Machine-learning estimates for known or invented materials (not simulated directly)

Within ML-r2SCAN+rVV10, tetragonal rubidium silver telluride RbAg5Te3 (P42/mnm) is found to have an enthalpy of formation of -0.32 eV per atom.

cubic Ca3Ga3O12SiTa (Ia-3) was studied in ML-HSE06, where its enthalpy of formation equals -2.67 eV per atom.

Within ML-r2SCAN, rhombohedral intermetallic Ba4SrIn2 (R-3m) is found to have an enthalpy of formation of -0.36 eV per atom.

NbSn2Bi (Fmmm) was studied in ML-r2SCAN+rVV10, where its enthalpy of formation equals 0.01 eV per atom.

Within ML-r2SCAN, Sr2OP (P-3m1) is found to have an enthalpy of formation of -2.01 eV per atom.

hexagonal GaLaNiPdYZn (P-6m2) was studied in ML-r2SCAN, where its enthalpy of formation equals -0.63 eV per atom.

Within ML-HSE06, trigonal Ge2O7RbSn2Tl (P31c) is found to have an enthalpy of formation of -1.49 eV per atom.

trigonal yttrium magnesium oxide YMg5O4 (P-3m1) was studied in ML-r2SCAN, where its enthalpy of formation equals -2.34 eV per atom.